Estimates for ideal, clean interfaces

- ScAl3(100)/SmRh(110) interface: estimated r²SCAN+rVV10 interfacial work of separation 2.88 J/m^2
- cubic ZnS(100)/Sr4As2O(001) interface: estimated r²SCAN+rVV10 interfacial work of separation 1.1 J/m^2
- Ni3Sn4(001)/Cs2O(0001) interface: estimated r²SCAN+rVV10 (remark: this method failed a lab check: work of separation) interfacial work of separation 0.49 J/m^2
- Al(001) on B-terminated ScB2(0001): estimated r²SCAN+rVV10 (remark: this method has passed no lab check, and failed one on pairs that react) interfacial work of separation 3.94 J/m^2
- FeAl3Si2(100)/Mg2SiO4(100) interface: estimated r²SCAN+rVV10 (remark: this method failed a lab check: work of separation) interfacial work of separation 1.25 J/m^2
- C2/m NbAs2(20-1) on Fmmm Cs2P3(001): estimated r²SCAN+rVV10 (remark: this method failed a lab check: work of separation) interfacial work of separation 0.46 J/m^2
- Sc(0001) on Mo2N(101): estimated r²SCAN+rVV10 (remark: this method has passed no lab check, and failed one on pairs that react) interfacial work of separation 4.45 J/m^2
- Pt(001) on HfSi(210): estimated r²SCAN+rVV10 (remark: this method has passed no lab check, and failed one on pairs that react) interfacial work of separation 4.86 J/m^2